Surrogate-model predictions

## monoclinic HfO2, Sc_Hf substitutional defect paired with Ta substituting for Hf at nearest-neighbour distance
ML-HSE06 results
binding energy (positive if they attract) (Sc_Hf(-1) + Ta_Hf(-1) → Sc_Hf–Ta_Hf(-2)): -0.15 eV

## 3C-SiC (space group F-43m), B on C's site next to Sb on Si's site
surrogate HSE06 results
stabilization energy of the pair in B_C(0) + Sb_Si(+1) → B_C–Sb_Si(+1): 0.61 eV